# ML estimates for known or invented materials

[ML-r²SCAN] CaAl₂SiO₆ (Pm): electronic dipole polarizability = 10 Å³ per formula unit